Estimates for ideal, clean interfaces

crystal	functional	remark	result
Pm-3m TbMg(100) on P21/c LaTaO4(001)	ML-r2SCAN+rVV10	this method failed a lab check: work of separation	interface separation energy 1.89 J m⁻²
C2/m TiO(20-1) on Pm-3m ZrRu(100)	ML-r2SCAN+rVV10	-	interface separation energy 3.49 J m⁻²
W(110)–TiB(210) interface	ML-r2SCAN+rVV10	this method has passed no lab check, and failed one on pairs that react	work of interfacial separation per unit area 5.01 J m⁻²
film of Zr₂Ni(101) (I4/mcm) on Cu(111) (Fm-3m)	ML-r2SCAN+rVV10	-	interface separation energy 3.3 J m⁻²
film of BaAgSb(0001) (P6₃/mmc) on Nb₂O₅(100) (C2/c)	ML-r2SCAN+rVV10	-	interface separation energy 0.78 J m⁻²
Sb(0001)–SnO₂(100) interface	ML-r2SCAN+rVV10	this method failed a lab check: a work of adhesion's change between two substrates	work of interfacial separation per unit area 0.46 J m⁻²
Fd-3m Ti2C(110) on Pa-3 PdAs2(110)	ML-r2SCAN+rVV10	-	interface separation energy 4.35 J m⁻²
Cu₃Au(111)–SrO-terminated SrTiO₃(001) interface	ML-r2SCAN+rVV10	this method failed a lab check: a work of adhesion's change between two substrates	work of interfacial separation per unit area 0.82 J m⁻²
film of PtSn(10-11) (P6₃/mmc) on Bi₂O₂Te(103) (I4/mmm)	ML-r2SCAN+rVV10	this method failed a lab check: work of separation	interface separation energy 1.34 J m⁻²
K(110)–Mo₂N(100) interface	ML-r2SCAN+rVV10	this method has passed no lab check, and failed one on pairs that react	work of interfacial separation per unit area 0.92 J m⁻²
film of IrO₂(100) (P4₂/mnm) on Ho₂O₃(110) (Ia-3)	ML-r2SCAN+rVV10	this method failed a lab check: work of separation	interface separation energy 1.98 J m⁻²
Ti(0001)–LiGaO₂(010) interface	ML-r2SCAN+rVV10	this method failed a lab check: a work of adhesion's change between two substrates	work of interfacial separation per unit area 3.67 J m⁻²